Predictions of a model fitted to DFT for possibly hypothetical materials.

1. NbV₂Te₆ (space group C2/m): ML-r2SCAN+rVV10 predicted bandgap energy 0.00 eV
2. La₂RuAu (space group Amm2): ML-r²SCAN predicted bandgap energy 0.00 eV
3. HfZr₂CoGa₂Al₃ (space group Amm2): ML-r²SCAN predicted bandgap energy 0.00 eV
4. LaVO4 (space group I-4): ML-r²SCAN predicted bandgap energy 3.70 eV
5. La₁₂V₂Ni₃B₈O₁₀ (space group Cmcm): ML-r²SCAN predicted bandgap energy 0.00 eV
6. Mg₅NiAg (space group P4/mmm): ML-r²SCAN predicted bandgap energy 0.00 eV
7. BiInSe3 (space group R3m): ML-r2SCAN+rVV10 predicted bandgap energy 1.02 eV
8. ZrAgAu (space group Imm2): ML-r²SCAN predicted bandgap energy 0.00 eV